Estimated by a model fitted to DFT

{"compound": "F-43m InP(110) on R-3c IrF3(10-14)", "method": "surrogate r²SCAN+rVV10", "interface separation energy [J/m²]": 2.33}
{"compound": "Cr(100) (Im-3m)/Ra(110) (Im-3m)", "method": "surrogate r²SCAN+rVV10", "interface separation energy [J/m²]": 1.17}
{"compound": "P63/mmc Ti2GaN(0001) on R-3m Sr3P2O8(0001)", "method": "surrogate r²SCAN+rVV10", "remark": "this method failed a lab check: work of separation", "interface separation energy [J/m²]": 0.46}
{"compound": "SrSn(001) (Cmcm)/TiGa3(001) (I4/mmm)", "method": "surrogate r²SCAN+rVV10", "interface separation energy [J/m²]": 1.52}